Machine-learning estimates, not calculations

- 3C-SiC, Mo interstitial with charge +2: estimated HSE06 migration enthalpy 2.62 eV
- Y2O3 [Ia-3], Y-site Nb with an adjacent Y vacancy carrying total charge -2, bixbyite: surrogate r2SCAN migration barrier 3.23 eV
- HfO2 [Pca21], +1 state of interstitial Cr atoms, polar orthorhombic: ML-r2SCAN migration enthalpy 2.63 eV
- zinc-blende GaAs, vacancy-mediated S_As (V_As partner) [0]: surrogate r2SCAN migration enthalpy 2.54 eV
- rutile TiO2, interstitially diffusing Ba in charge state +2: estimated r2SCAN migration barrier 1.73 eV
- zinc-blende GaSb, Ge_i with charge +2: ML-predicted r2SCAN energy barrier for diffusion (excluding formation) 1.14 eV
- HfZrO4 [Pc], +1 state of Au_int, ordered ferroelectric: ML-predicted r2SCAN long-range migration barrier 1.23 eV
- hcp Ru, vacancy-assisted Cu on Ru sites (with V_Ru): ML-predicted r2SCAN energy barrier for diffusion (excluding formation) 2.08 eV
- β-Ga2O3, interstitially diffusing Nb with charge +3: estimated HSE06 migration barrier 1.28 eV
- NiSi2 [Fm-3m], Na substituting Ni and migrating via a Ni vacancy, fluorite-type: surrogate r2SCAN diffusion barrier 3.59 eV
- zinc-blende CdTe, B on the Cd site paired with a Cd vacancy in the -1 charge state: ML-predicted r2SCAN hopping barrier for long-range diffusion 2.02 eV
- Si [Fd-3m], Zn migration by the vacancy mechanism, diamond-cubic, on Si's site, paired with a vacancy of Si, charge -2: surrogate HSE06 migration barrier 1.48 eV
- rutile GeO2, interstitially diffusing As, q = +3: surrogate HSE06 rate-limiting migration barrier 1.8 eV
- SiGe, ordered as zinc blende (the real alloy is random), interstitial Mn atoms, q = +2: ML-estimated r2SCAN migration barrier 0.73 eV
- Sc2O3, interstitial S, q = -2, bixbyite: estimated r2SCAN migration energy 1.79 eV
- YOF [R-3m], interstitial N atom carrying total charge -1, rhombohedral: surrogate r2SCAN migration barrier 1.49 eV